Learned estimates of DFT results for real and hypothetical materials:

| crystal | space group | functional | m_h* [m₀] |
|---|---|---|---|
| monoclinic Ag₃SbBr₂Cl₆ | C2/m | ML-r2SCAN+rVV10 | 1.32 |